# ML estimates for real and hypothetical materials

Calculations on amorphous Co66Y34 oxynitride with 21% N with ML-r2SCAN+rVV10 (remark: a learned potential made the glass) yield a Young's modulus of elasticity of 103 GPa.

With ML-r2SCAN+rVV10, we obtain for a-C$_{38}$H$_{44}$Si$_{18}$ (mass density 1.795 g cm⁻³) (remark: a learned potential made the glass) a Young's modulus of elasticity of 85 GPa.

Calculations on a-Te$_{65}$Sb$_{19}$Mg$_{16}$ with ML-r2SCAN+rVV10 (remark: a learned potential made the glass) yield a Young's modulus of elasticity of 24.0 GPa.

Calculations on amorphous Ta55Y32Al13 oxide with ML-r2SCAN+rVV10 (remark: a learned potential made the glass) yield a Young's modulus of elasticity of 105 GPa.

With ML-r2SCAN+rVV10, we obtain for a-La$_{2}$O$_{3}$-SiO$_{2}$-Nb$_{2}$O$_{5}$ (molar ratio 42.1:49.6:8.3) (remark: a learned potential made the glass) a Young's modulus of elasticity of 77 GPa.

With ML-r2SCAN+rVV10, we obtain for a-Fe$_{48}$N$_{29}$Bi$_{23}$ (mass density 2.755 g cm⁻³) (remark: a learned potential made the glass) a Young's modulus of elasticity of 120 GPa.

Calculations on amorphous C71Mo29 at 2.356 g/cm³ with ML-r2SCAN+rVV10 (remark: a learned potential made the glass) yield a Young's modulus of elasticity of 275 GPa.

With ML-DFT-r2SCAN, we obtain for W$_{46}$Sc$_{27}$Ge$_{27}$ metallic glass (remark: a learned potential made the glass; the modulus is about 15% above a fully relaxed glass's) a Young's modulus of elasticity of 133 GPa.

Calculations on amorphous Co66Ga34 oxide with ML-r2SCAN+rVV10 (remark: a learned potential made the glass) yield a Young's modulus of elasticity of 108 GPa.

Calculations on amorphous Ge48Sb17Nb35 with ML-r2SCAN+rVV10 (remark: a learned potential made the glass) yield a Young's modulus of elasticity of 92 GPa.

With ML-r2SCAN+rVV10, we obtain for a-SrO-Sc$_{2}$O$_{3}$ (molar ratio 68.4:31.6) (remark: a learned potential made the glass) a Young's modulus of elasticity of 76 GPa.

Calculations on amorphous K14Si20Sn4Se62 with ML-r2SCAN+rVV10 (remark: a learned potential made the glass) yield a Young's modulus of elasticity of 14.2 GPa.

With ML-r2SCAN+rVV10, we obtain for a-Te$_{51}$Ge$_{26}$Si$_{13}$Se$_{10}$ (remark: a learned potential made the glass) a Young's modulus of elasticity of 21.0 GPa.

With ML-r2SCAN+rVV10, we obtain for amorphous Si40Ta31Nb29 oxide (remark: a learned potential made the glass) a Young's modulus of elasticity of 68 GPa.

Calculations on a-B$_{38}$Co$_{26}$Ni$_{24}$Si$_{12}$ with ML-DFT-r2SCAN (remark: a learned potential made the glass; the modulus is about 15% above a fully relaxed glass's) yield a Young's modulus of elasticity of 192 GPa.

With ML-r2SCAN+rVV10, we obtain for a-Se$_{69}$Hf$_{31}$ (remark: a learned potential made the glass) a Young's modulus of elasticity of 44.2 GPa.

Calculations on a-Cr$_{53}$Si$_{47}$ (mass density 2.487 g cm⁻³) with ML-r2SCAN+rVV10 (remark: a learned potential made the glass) yield a Young's modulus of elasticity of 184 GPa.

With ML-r2SCAN+rVV10, we obtain for a-In$_{2}$O$_{3}$-SrO (molar ratio 55:45) (remark: a learned potential made the glass) a Young's modulus of elasticity of 83 GPa.

With ML-r2SCAN+rVV10, we obtain for a-Hf$_{0.87}$Al$_{0.13}$O$_{1.29}$N$_{0.43}$ (remark: a learned potential made the glass) a Young's modulus of elasticity of 163 GPa.

Calculations on a-Al$_{2}$O$_{3}$-SiO$_{2}$-La$_{2}$O$_{3}$ (molar ratio 59.7:31.9:8.4) with ML-r2SCAN+rVV10 (remark: a learned potential made the glass) yield a Young's modulus of elasticity of 119 GPa.

Calculations on a-B$_{42}$H$_{52}$N$_{6}$ (mass density 1.881 g cm⁻³) with ML-r2SCAN+rVV10 (remark: a learned potential made the glass) yield a Young's modulus of elasticity of 153 GPa.

Calculations on a-Ga$_{2}$O$_{3}$-In$_{2}$O$_{3}$-Al$_{2}$O$_{3}$-Y$_{2}$O$_{3}$ (molar ratio 61:24:10:5) with ML-r2SCAN+rVV10 (remark: a learned potential made the glass) yield a Young's modulus of elasticity of 116 GPa.

Calculations on a-GeO$_{2}$-In$_{2}$O$_{3}$-SnO$_{2}$ (molar ratio 65.4:30.7:3.9) with ML-r2SCAN+rVV10 (remark: a learned potential made the glass) yield a Young's modulus of elasticity of 90 GPa.

Calculations on amorphous Al40In32La28 oxide with ML-r2SCAN+rVV10 (remark: a learned potential made the glass) yield a Young's modulus of elasticity of 100 GPa.

With ML-r2SCAN+rVV10, we obtain for a-HfO$_{2}$-Al$_{2}$O$_{3}$ (molar ratio 74.2:25.8) (remark: a learned potential made the glass) a Young's modulus of elasticity of 156 GPa.

With ML-r2SCAN+rVV10, we obtain for amorphous Ta96Ge4 oxide (remark: a learned potential made the glass) a Young's modulus of elasticity of 92 GPa.

With ML-r2SCAN+rVV10, we obtain for a-Se$_{47}$Ge$_{21}$Sb$_{18}$Si$_{14}$ (remark: a learned potential made the glass) a Young's modulus of elasticity of 23.7 GPa.

With ML-r2SCAN+rVV10, we obtain for amorphous Sb22Al11Se67 (remark: a learned potential made the glass) a Young's modulus of elasticity of 21.1 GPa.

With ML-r2SCAN+rVV10, we obtain for a-Si$_{0.58}$Al$_{0.25}$Zr$_{0.17}$O$_{0.71}$N$_{0.77}$ (remark: a learned potential made the glass) a Young's modulus of elasticity of 164 GPa.

With ML-r2SCAN+rVV10, we obtain for a-ZnO-Ta$_{2}$O$_{5}$ (molar ratio 96.4:3.6) (remark: a learned potential made the glass) a Young's modulus of elasticity of 90 GPa.

Calculations on a-Te$_{32}$As$_{31}$Ge$_{27}$S$_{10}$ with ML-r2SCAN+rVV10 (remark: a learned potential made the glass) yield a Young's modulus of elasticity of 25.6 GPa.

Calculations on a-La$_{2}$O$_{3}$-Ga$_{2}$O$_{3}$-ZrO$_{2}$-Ta$_{2}$O$_{5}$ (molar ratio 47.7:32.1:16.5:3.7) with ML-r2SCAN+rVV10 (remark: a learned potential made the glass) yield a Young's modulus of elasticity of 89 GPa.